{"compound": "Zn2SrBaO2Se2", "space_group": "P3m1", "system": "Cu substituting for Zn, in the growth that favours it most", "method": "ML-r²SCAN with HSE06 band edges", "remark": "further charges may be stable", "formation energy with the Fermi level at midgap [eV]": 0.54}